{"formula": "Ti2CuGa3", "sg": "Fmmm, No. 69", "xc": "ML-r²SCAN", "minimum principal-axis bare plasma energy ħω_p,min [eV]": 2.05}